ML-r2SCAN+rVV10 predicts that C10H8CoN2O6Ta2 [P-1, #2] has a mh of 19.7 m₀.

ML-GGA-PBEsol gives the (310) face of Zr4SnC4 [I4/m, #87] a surface formation energy of 1.65 J m⁻².

ML-r2SCAN meta-GGA gives Re on 3C-SiC(001) an interface energy of 2.19 J m⁻².

ML-r2SCAN+rVV10 with HSE06 band edges gives hexagonal CdS (11-20) deposited on tetragonal CuInSe2 (110) a valence band step from the substrate to the film of -1.17 eV.

ML-r2SCAN meta-GGA gives the (01-15) face of AlV14N15 [R-3m, #166] an E_vac − EF of 4.01 eV.

ML-r2SCAN+rVV10 predicts that MoSe2 monolayer on a RuO2 (110) electrode has an ideal work of separation (unrelaxed) of 0.42 J m⁻².

ML-r2SCAN with hybrid band edges predicts that amorphous Mg0.1Zn0.9O on a 4H-SiC substrate (remark: a learned potential made the glass; this method failed a lab check) has a ΔEc (insulator relative to the semiconductor) of -1.78 eV.

ML-r2SCAN meta-GGA predicts that the (100) face of Sr2Bi2O5 [P21/c, #14] (from the bulk band edges) has an IP of 5.02 eV.

ML-r2SCAN meta-GGA predicts that CdZnOS [R-3, #148] (T = 300 K) has a lattice thermal conductivity κ_pure of isotopically pure material of 5.0 W/(m·K).

ML-r2SCAN+rVV10 gives C20H14O4 [P-1, #2] a me* of 4.8 m₀.

ML-r2SCAN meta-GGA gives crystalline PdC on amorphous ZrO2 (remark: a learned potential made the glass; this method failed a lab check) an effective work function of 4.30 eV.

ML-r2SCAN meta-GGA gives the (31-2) face of YAu8In2 [C2/m, #12] a surface formation energy of 0.79 J m⁻².

ML-r2SCAN meta-GGA predicts that the (10-17) face of MgMo6 [R-3m, #166] has an E_vac − EF of 4.07 eV.

ML-r2SCAN meta-GGA gives the (20-1) face of NiPt6Ga2 [C2/m, #12] a surface formation energy of 1.57 J m⁻².

ML-r2SCAN with HSE06's shift predicts that melt-quenched amorphous Si-Al-O-N (cation ratio Si:Al = 94:6, N/(N+O) = 0.16) (remark: a learned potential made the glass; this method failed a lab check) has a predicted Tauc band gap of 6.11 eV.

ML-DD-RSH-CAM gives Vac(S) in RbInS2 [I4/mcm, #140] (remark: further charges may be stable) a (+1/0) donor level above the valence band of 1.96 eV.

ML-r2SCAN+U gives La2Fe4CuMoO12 [Cm, #8] a mh of 4.5 m₀.

ML-r2SCAN with HSE06 band edges gives Bi(i) in Y2BiF11 [Ibam, #72] (Δμ at the growth limit of lowest defect ΔHf) (remark: further charges may be stable) a defect formation energy at mid-gap of 0.33 eV.

ML-r2SCAN meta-GGA predicts that a-Ni–Co–Zr–B (33 at.% Ni, 33 at.% Co, 12 at.% Zr and 22 at.% B) (remark: a learned potential made the glass) has an energy of formation ΔEf of -0.16 eV per atom.

ML-r2SCAN+rVV10 predicts that Y3Pd4Zn2 [Amm2, #38] has a shear elastic modulus of 30.1 GPa.

ML-r2SCAN meta-GGA predicts that Co3Mg deposited on amorphous HfSiO4 (remark: a learned potential made the glass; this method failed a lab check) has an effective work function of 3.82 eV.

ML-r2SCAN meta-GGA predicts that melt-quenched amorphous Al–Ni–Ge (18 at.% Al, 4 at.% Ni and 78 at.% Ge) (remark: a learned potential made the glass; the modulus is about 15% above a fully relaxed glass's) has an elastic modulus (E) of 88 GPa.

ML-r2SCAN meta-GGA gives the Nb3Sn/CdSe (0001) interface an interface energy of 0.34 J m⁻².

ML-r2SCAN with HSE06 band edges gives the SnP3/3C-SiC (110) interface (remark: this method failed a lab check) an electron Schottky barrier of 0.16 eV.